Hf3Y (Pm-3m) was studied in ML-r2SCAN, where its shear modulus G equals 46 GPa.